KTaSi2O7 (space group P4bm) was studied in ML-DFT-r2SCAN, where its static dielectric constant κ equals 9.9.

Within ML-r²SCAN+U and HSE06, Mn3K6O11 (space group P-3m1) is found to have a static dielectric constant κ of 7.8.

Within ML-PBE0, LuCdF5 (space group C2/c) is found to have a static dielectric constant κ of 8.5.

CaCuO2 (space group P4/m) was studied in ML-DFT-HSE06, where its static dielectric constant κ equals 13.5.

Within ML-r²SCAN and r²SCAN+rVV10, Rb3U3Ge2O13 (space group P-62c) is found to have a static dielectric constant κ of 12.6.

NaCoO2 (space group C2/m) was studied in ML-r²SCAN+U and HSE06, where its static dielectric constant κ equals 8.0.

Within ML-r²SCAN and HSE06, Zr3Sc3TaS3O10 (space group P-1) is found to have a static dielectric constant κ of 21.2.

Within ML-DFT-r2SCAN, SmWO4Br (space group P-1) is found to have a static dielectric constant κ of 9.3.

CaCd(OH)2Cl2 (space group P3m1) was studied in ML-DFT-HSE06, where its static dielectric constant κ equals 7.5.

KNbO3 (space group R-3c) was studied in ML-r²SCANh, where its static dielectric constant κ equals 99.

Ti2N2O (space group R-3) was studied in ML-DFT-r2SCAN, where its static dielectric constant κ equals 70.

MnC12N4H8Te2Cl2 (space group P-1) was studied in ML-r²SCAN+rVV10 and HSE06, where its static dielectric constant κ equals 5.06.

MnFeSiO4 (space group Pnma) was studied in ML-r²SCAN+U and HSE06, where its static dielectric constant κ equals 9.8.

NSeAt (space group I212121) was studied in ML-r²SCANh, where its static dielectric constant κ equals 16.5.

BS (space group P-62c) was studied in ML-r²SCAN and r²SCAN+rVV10, where its static dielectric constant κ equals 5.99.

Within ML-r²SCAN and r²SCAN+rVV10, B6Te3Mo11S28 (space group P-1) is found to have a static dielectric constant κ of 10.9.